Estimates, from a fitted model

For each compound: ML-estimated band gap [electronvolts]; ML-estimated Debye temperature [kelvin]
MnBiBrO₂ | 2.39 220
GdTlGe₃O₉ | 3.47 340
AgIn0.89Sn0.11O2 | 2.98 290
SrCa₀.₄Mg₀.₆Ti₂O₆ | 3.39 580
Ba3Lu3LiSe14B4 | 2.35 190
K3AgSi3Se8 | 2.46 180
TlH4Br2.96NF1.04 | 3.28 140
BCs₃S₂.₉₄Se₀.₀₆ | 3.38 130
BaTa₂V₂S₁₁ (R3̄m, rhombohedral) | 0.61 230
Sn₂H₆Se | 3.41 170
NaBr₀.₀₆Cl₀.₉₄ | 8.08 300
Cs₆AsIO₅ | 3.18 140
Mn₇GeSe₅I (F4̄3m, cubic) | 2.05 220
NaCr₅Se₈ (C2/m, monoclinic) | 0.80 260
Sn₂Bi₁.₉₉Sb₀.₀₁Te₅ | 0.28 160
Zn₀.₈₇Co₀.₁₃O | 3.24 420
Cu₂CdGeS₀.₁₆Se₃.₈₄ | 1.28 240
Cs₀.₉₅K₀.₀₅P₃Se₂O₁₂ | 4.79 310
BaMgS2 (Pmc21) | 3.81 290
MnC₂(SSb)₂ | 1.90 190
Lu₀.₈Y₀.₂PO₄ | 8.38 490
ordered ZnTe₀.₅S₀.₅ | 2.54 270
HgBi2S2Br3 | 2.09 140
Nb₂Tl₄Se₀.₀₅S₁₀.₉₅ | 1.76 160
Ag₀.₅₂Na₀.₁₃Bi₀.₄₅I₂ | 1.74 110
SrIn2Se4 | 2.38 200
MnW₂S₂C₀.₂N₁.₈ (C2/m, monoclinic) | 1.21 300
Cs₀.₈K₀.₂CaF₃ | 10.64 330
Li₀.₇Sc₀.₃AlB₁₄ | 1.37 1200
Na₃TeClO₄ | 3.99 310
As1.8P0.2Se3 | 1.90 180
Pr(AlS2)3 | 2.89 340